BaPd$_{5}$ (P6/mmm), Pd vacancy diffusion, path: the easiest by ML-r2SCAN on a learned potential's paths => migration barrier 1.20 eV